Surrogate-model predictions

## bcc Na(110) deposited on cubic KMnF3(111)
ML-predicted r²SCAN+rVV10 results
remark: this method failed a lab check: work of separation
work of separation: 1.17 J/m²

## orthorhombic Cr3C2(001) deposited on hexagonal Ru(10-10)
ML-predicted r²SCAN+rVV10 results
work of separation: 5.7 J/m²

## hexagonal VB2(10-12) deposited on tetragonal AlInAs2(001) [zincblende (100)]
ML-predicted r²SCAN+rVV10 results
remark: this method failed a lab check: work of separation
work of separation: 2.32 J/m²

## hexagonal NbB2(10-11) deposited on hexagonal AuSn(0001)
ML-predicted r²SCAN+rVV10 results
work of separation: 2.12 J/m²

## Fm-3m TiN(100) on Pm-3m YB6(110)
ML-predicted r²SCAN+rVV10 results
work of separation: 2.29 J/m²

## orthorhombic NiSi(011) deposited on cubic MgAg(111)
ML-predicted r²SCAN+rVV10 results
work of separation: 2.38 J/m²

## cubic BaNbO3(100) deposited on orthorhombic SrHfO3(101)
ML-predicted r²SCAN+rVV10 results
remark: this method failed a lab check: work of separation
work of separation: 2.91 J/m²

## fcc Ag(100) deposited on hexagonal Re(10-10)
ML-predicted r²SCAN+rVV10 results
work of separation: 3.32 J/m²

## I4/mmm In(110) on Cmcm ScSi(111)
ML-predicted r²SCAN+rVV10 results
work of separation: 1.39 J/m²

## tetragonal Bi2O2Se(101) deposited on orthorhombic KO(110)
ML-predicted r²SCAN+rVV10 results
work of separation: 0.72 J/m²

## WC-type ZrTe(11-20) deposited on trigonal CaSb2O6(10-11)
ML-predicted r²SCAN+rVV10 results
remark: this method failed a lab check: work of separation
work of separation: 2.47 J/m²

## orthorhombic K2S3(010) deposited on c-BN(110)
ML-predicted r²SCAN+rVV10 results
work of separation: 0.52 J/m²

## B27-TiB(001) deposited on cubic YPt3(100)
ML-predicted r²SCAN+rVV10 results
work of separation: 4.81 J/m²

## cubic LaRu2(110) deposited on cubic La2O3(110)
ML-predicted r²SCAN+rVV10 results
remark: this method failed a lab check: work of separation
work of separation: 1.43 J/m²

## cubic LaPb3(110) deposited on fcc Cu(110)
ML-predicted r²SCAN+rVV10 results
work of separation: 2.18 J/m²

## hexagonal Ta2AlC(0001) deposited on hexagonal ZrB2(0001)
ML-predicted r²SCAN+rVV10 results
work of separation: 7.99 J/m²